# Surrogate-model predictions for materials that may not exist (not simulated directly)

With ML-HSE06, we obtain for vanadium at the Pt position in PtSe$_{2}$O$_{5}$ in C2/c, monoclinic (remark: further charges may be stable) a transition level above valence band (+1/0) of 1.19 eV. With ML-HSE06, we obtain for a Ba$_\text{Hg}$ center in HgCdSeS in R3m, rhombohedral (remark: further charges may be stable) a transition level above valence band (+1/0) of 0.02 eV. Calculations on interstitial H in RbGaCr2O8 in C2/m with ML-r2SCAN with HSE06 band edges (remark: further charges may be stable) yield a transition level above valence band (+1/0) of 2.23 eV. Calculations on a Se$_\text{O}$ center in barium zirconium oxide (Ba$_{6}$ZrO$_{8}$) in R-3, rhombohedral with ML-r2SCAN with HSE06 band edges (remark: further charges may be stable) yield a transition level above valence band (+1/0) of 1.03 eV. Calculations on a Te$_\text{Cd}$ center in ordered CdTe$_{0.25}$Se$_{0.75}$ in Pmm2, orthorhombic with ML-r2SCAN+rVV10 with HSE06 band edges (remark: further charges may be stable) yield a transition level above valence band (+1/0) of 0.55 eV. With ML-r2SCAN with HSE06 band edges, we obtain for a Va$_\text{O}$ center in Ba$_{2}$ZnSi$_{2}$O$_{7}$ in C2/c, monoclinic (remark: further charges may be stable) a transition level above valence band (+1/0) of 2.48 eV. With ML-HSE06, we obtain for a H$_\text{i}$ center in K$_{3}$NbO$_{2}$S$_{2}$ in Cmm2, orthorhombic (remark: further charges may be stable) a transition level above valence band (+1/0) of 2.63 eV. Calculations on a Sb$_\text{Ge}$ center in zinc germanium arsenide in I-42d, tetragonal with ML-r2SCAN with HSE06 band edges (remark: further charges may be stable) yield a transition level above valence band (+1/0) of 1.03 eV. With ML-r2SCAN with HSE06 band edges, we obtain for a Va$_\text{N}$ center in cubic indium nitride (remark: further charges may be stable) a transition level above valence band (+1/0) of 0.49 eV. Calculations on a Ge$_\text{Ni}$ center in nickel dioxide in P-3m1, trigonal with ML-r2SCAN+rVV10 with HSE06 band edges (remark: further charges may be stable) yield a transition level above valence band (+1/0) of 0.50 eV. Calculations on a Li$_\text{i}$ center in Au$_{2}$OGeSeS$_{3}$ in Cm, monoclinic with ML-r2SCAN with HSE06 band edges (remark: further charges may be stable) yield a transition level above valence band (+1/0) of 1.48 eV. With ML-HSE06, we obtain for a Li$_\text{i}$ center in francium bismuth hydride (Fr$_{2}$BiH) in I4mm, tetragonal (remark: further charges may be stable) a transition level above valence band (+1/0) of 1.03 eV. Calculations on a Pr$_\text{Tl}$ center in Tl$_{2}$In$_{2}$SeS$_{3}$ in C2, monoclinic with ML-r2SCAN with HSE06 band edges (remark: further charges may be stable; 4f levels left out) yield a transition level above valence band (+1/0) of 1.68 eV. With ML-DD-RSH-CAM, we obtain for a Ca$_\text{Sc}$ center in magnesium scandium sulfide thiospinel (remark: further charges may be stable) a transition level above valence band (+1/0) of 0.35 eV. With ML-HSE06, we obtain for an As$_\text{Rb}$ center in rubidium arsenide (RbAs) in P2$_{1}$2$_{1}$2$_{1}$, orthorhombic (remark: further charges may be stable) a transition level above valence band (+1/0) of 0.27 eV. With ML-r2SCAN with HSE06 band edges, we obtain for a S$_\text{O}$ center in barium strontium zirconium oxide (Ba$_{3}$SrZr$_{4}$O$_{12}$) in I4/mmm, tetragonal (remark: further charges may be stable) a transition level above valence band (+1/0) of 1.24 eV.